Estimates, from a fitted model

# ML-estimated polycrystalline Young's modulus [GPa]; ML-estimated bulk modulus B [GPa]
Zr₂SnGe = 155 120
ZrTi2Ni4Bi4 = 116 100
In₃CBr₃O₅ = 41.5 38
Ta₀.₀₆Ti₀.₉₄N = 462 300
HfNbZrTiVN₅ = 381 260
Ag₂Se₀.₉₃S₀.₀₇ = 32.9 63
Cu5Rh = 149 160
Gd₅Mg₅Fe₄Si₆N₁₂ (P4/mmm) = 221 130
Ti2CdO5 = 175 160
Sm2Pt2SO10 = 118 120
MoNi (Pm-3m) = 278 240
Hf₂Si₅Co₄ = 283 190
Fe₀.₉₈Nb₀.₀₂ = 205 160
ZrTaCN = 451 300
Gd₂Cs₂CuO₅ = 79 66
CrDyCu = 85 79
Y₅Sb₄ (Pnma) = 90 70
SrTa₃Cr₃IrO₁₅ = 216 160
Kr₀.₉₂Os₀.₀₈ = 7.1 5.6
Ti₂AlC₀.₈₁N₀.₁₉ = 273 150
Hf₄NbCN₄ = 415 280
Ta₀.₈₈V₀.₁₂C = 516 340
Nb₁₅Al₃V₃Zn₁₄ = 213 150
Ca3Pr(RhP)8 = 189 150